## La$_{2}$Sc (103) (I4/mmm, tetragonal)
an ML model of the study of adsorption in HSE06+D4 (starting from r2SCAN+rVV10's structures) results
HSE06-D4 adsorption energy of CO: -3.22 eV